CaAu₂SnS₄ (space group C222₁, no. 20) was studied in ML-r2SCAN, where its shear modulus equals 9.7 GPa.
Within ML-r2SCAN and r2SCAN+rVV10, KNaS (space group Pnma, no. 62) is found to have a static dielectric constant of 7.4.
Within ML-r2SCAN+rVV10, the Cu₂O(111)/In(101) interface (remark: this method failed a lab check) is found to have a work of separation of 1.31 J/m².
Within ML-r2SCAN, Hf in Co at 600 K is found to have a free energy of segregation to grain boundaries of -0.77 eV.
Li₂Pt₅Si₃ (space group Cmc2₁, no. 36) was studied in ML-r2SCAN, where its formation energy equals -0.76 eV/atom.
the (0 1 0) TbNdHf₅Pd surface (space group Cmmm, no. 65) was studied in ML-r2SCAN, where its adsorption energy of NH3 by r2SCAN equals -0.98 eV.
Within ML-r2SCAN+rVV10, Li₆W₂Te₃Se₄ (space group C2, no. 5) is found to have a mean lattice thermal conductivity with one isotope of each element at 300 K by the Boltzmann equation in r2SCAN of 2.51 W/(m K).
amorphous HfO₂-ZrO₂-B₂O₃ (molar ratio 69.1:24.5:6.4) was studied in ML-r2SCAN+rVV10 (remark: a learned potential made the glass), where its formation energy equals -3.60 eV/atom.
ScTe₂S (space group Cmcm, no. 63) was studied in ML-r2SCAN, where its phonon-limited resistivity at 300 K equals 18.1 μΩ cm.
the (3 3 1) PdSn₂ surface (space group Fm3̄m, no. 225) was studied in ML-r2SCAN, where its surface energy equals 0.64 J/m2.
Within ML-r2SCAN+rVV10, Y(0001) on MgF2(110) (rutile structure) (remark: this method failed a lab check) is found to have a work of separation of 1.01 J/m².
Within ML-r2SCAN+rVV10, BaGa₂Se₂S₂ (space group Cccm, no. 66) is found to have a mean electron effective mass of 0.42 m_e.